# Learned estimates of DFT results (not simulated directly)

1. CaYAgTe3 [C2/m]: ML-HSE estimated Eg 0.98 eV